These calculated values have been blurred a little, so none is exact

1. monoclinic HfO2, one C atom in place of a host O atom immediately neighbouring the F_O substitutional defect: approximate HSE06 binding energy (positive if they attract) (C_O(+3) + F_O(+1) → C_O–F_O(+4)) -0.3 eV
2. corundum (Al2O3), zirconium on the aluminum site beside substitutional hafnium on the aluminum sublattice: approximate HSE06 binding energy (positive if they attract) (Fermi level at mid-gap) -0.44 eV
3. wurtzite GaN, In_Ga-V_N complex: approximate HSE06 +1/0 level relative to the VBM 3.18 eV
4. β-Ga2O3, C_O-H_i pair: approximate HSE06 (remark: C_O–H_i(+5) may not be converged; the host may rearrange around C_O–H_i(+5)) fixed-charge binding energy for C_O(+4) + H_i(+1) → C_O–H_i(+5) -1.55 eV
5. 4H-SiC, nearest-neighbor pair of a N_i interstitial and N at a C site: approximate HSE06 thermodynamic +2/+1 level above the valence band 0.3 eV